Surrogate-model predictions

Q: What does ML-estimated r²SCAN+rVV10 give for Pnma ZrPtGe(100) on Cmc21 BaZnF4(110) (remark: this method failed a lab check: work of separation)?
A: The work of separation is 2.06 J/m².

Q: What does ML-estimated r²SCAN+rVV10 give for V5Si3 (101) (I4/mcm) with a HoRh (110) (Pm-3m) overlayer?
A: The work of separation is 3.43 J/m².

Task: estimate the ML-estimated r²SCAN+rVV10 result for BN (0001) (P63/mmc) with a Nb5N6 (0001) (P63/mcm) overlayer (remark: this method failed a lab check: work of separation).
Answer: work of separation 0.97 J/m²

Q: What does ML-estimated r²SCAN+rVV10 give for Ti2Se (010) (Pnnm) with a Na (110) (Im-3m) overlayer?
A: The work of separation is 1.04 J/m².

Task: estimate the ML-estimated r²SCAN+rVV10 result for Bi2GeTe4 (0001) (R-3m) with a TiIr3 (100) (Pm-3m) overlayer (remark: this method failed a lab check: work of separation).
Answer: work of separation 2.01 J/m²

Task: estimate the ML-estimated r²SCAN+rVV10 result for Fm-3m HfC(100) on P-3m1 PtSe2(0001).
Answer: work of separation 0.86 J/m²

Q: What does ML-estimated r²SCAN+rVV10 give for Sr2Ge (100) (Pnma) with a SiO2 (001) (P41212) overlayer?
A: The work of separation is 2.62 J/m².

Q: What does ML-estimated r²SCAN+rVV10 give for La (001)/SnO2 (110) (remark: this method failed a lab check: a work of adhesion's change between two substrates)?
A: The work of separation is 3.47 J/m².

Q: What does ML-estimated r²SCAN+rVV10 give for NdCd (100) (Pm-3m) with a ScPt (111) (Pm-3m) overlayer?
A: The work of separation is 3.08 J/m².

Q: What does ML-estimated r²SCAN+rVV10 give for I4/mmm WSi2(110) on Fm-3m NbC(100)?
A: The work of separation is 2.5 J/m².

Q: What does ML-estimated r²SCAN+rVV10 give for MnIr (112) (P4/mmm) with a Mg (0001) (P63/mmc) overlayer?
A: The work of separation is 2.97 J/m².

Q: What does ML-estimated r²SCAN+rVV10 give for TaRu (111) (P4/mmm) with a Pd3Te2 (110) (Cmcm) overlayer?
A: The work of separation is 3.67 J/m².

Task: estimate the ML-estimated r²SCAN+rVV10 result for I41/amd Mo2N(101) on Fm-3m TaN(100).
Answer: work of separation 4.03 J/m²

Q: What does ML-estimated r²SCAN+rVV10 give for LaRu2 (100) (Fd-3m) with a Cr5B3 (001) (I4/mcm) overlayer?
A: The work of separation is 4.66 J/m².

Q: What does ML-estimated r²SCAN+rVV10 give for Ag3Sn (100) (Pmmn) with a DyH2 (110) (Fm-3m) overlayer?
A: The work of separation is 1.42 J/m².

Q: What does ML-estimated r²SCAN+rVV10 give for Pm-3m NbIr3(111) on Pm-3m LiTl(110)?
A: The work of separation is 2.87 J/m².

Q: What does ML-estimated r²SCAN+rVV10 give for AgScO2 (11-20) (R-3m) with a CoGe2 (110) (Cmce) overlayer (remark: this method failed a lab check: work of separation)?
A: The work of separation is 1.21 J/m².

Task: estimate the ML-estimated r²SCAN+rVV10 result for La2Sn2O7 (100) (Fd-3m) with an In2S3 (001) (I41/amd) overlayer.
Answer: work of separation 0.86 J/m²

Task: estimate the ML-estimated r²SCAN+rVV10 result for LuRh2 (111) (Fd-3m) with a Bi (0001) (R-3m) overlayer.
Answer: work of separation 1.68 J/m²

Task: estimate the ML-estimated r²SCAN+rVV10 result for LaTaO4 (001) (P21/c) with a Fe4N (110) (Pm-3m) overlayer (remark: this method failed a lab check: work of separation).
Answer: work of separation 1.51 J/m²

Q: What does ML-estimated r²SCAN+rVV10 give for CuBSe2 (101) (I-42d) with a LaGaO3 (100) (Pnma) overlayer?
A: The work of separation is 1.18 J/m².

Task: estimate the ML-estimated r²SCAN+rVV10 result for LiNbO2 (0001) (P63/mmc) with a PdCoO2 (01-15) (R-3m) overlayer (remark: this method failed a lab check: work of separation).
Answer: work of separation 1.96 J/m²

Task: estimate the ML-estimated r²SCAN+rVV10 result for C (110) (Fd-3m) with an Ag (111) (Fm-3m) overlayer (remark: this method failed a lab check: work of separation).
Answer: work of separation 1.65 J/m²

Task: estimate the ML-estimated r²SCAN+rVV10 result for AlPO4 (10-10) (P3121) with an Ag2GeO3 (010) (P212121) overlayer.
Answer: work of separation 0.72 J/m²